Predictions of a model fitted to DFT for real and hypothetical materials (not simulated directly):

LaIr2/SiGe (110) metal-semiconductor junction; ML-r2SCAN with HSE06 band edges (remark: this method failed a lab check); electron barrier: 0.7 eV
ScPt3/Si (110) metal-semiconductor junction, with interfacial Ca; ML-r2SCAN with HSE06 band edges (remark: this method failed a lab check); electron barrier: 0.6 eV
Pd2As/β-Ga2O3 (001) metal-semiconductor junction; ML-r2SCAN with HSE06 band edges (remark: this method failed a lab check); electron barrier: 1.3 eV
V2H/AlGaAs2 (001) metal-semiconductor junction; ML-r2SCAN with HSE06 band edges (remark: this method failed a lab check); electron barrier: 0.9 eV
LaIr2/InAlP2 (110) metal-semiconductor junction; ML-r2SCAN with HSE06 band edges (remark: this method failed a lab check); electron barrier: 1.0 eV
ScB2/GaAs (110) metal-semiconductor junction; ML-r2SCAN with HSE06 band edges (remark: this method failed a lab check); electron barrier: 0.5 eV
Ni2In3/Ge (111) metal-semiconductor junction; ML-r2SCAN with HSE06 band edges (remark: this method failed a lab check); electron barrier: 0.6 eV
PtAl2/GaAs (001) metal-semiconductor junction; ML-r2SCAN with HSE06 band edges (remark: this method failed a lab check); electron barrier: 0.7 eV